ML-HSE06 + spin-orbit coupling predicts that the InAs$_{0.25}$P$_{0.75}$/GaAs interface, strained to InP (001) (remark: this method failed a lab check) has a valence band offset (InAs$_{0.25}$P$_{0.75}$ relative to GaAs) of -0.4 eV.

ML-r2SCAN+rVV10 with HSE06 band edges gives a tetragonal Nb$_{3}$Si$_{2}$(100)/tetragonal BaTiO$_{3}$(110) Schottky contact (remark: this method failed a lab check) an electron injection barrier of 0.0 eV.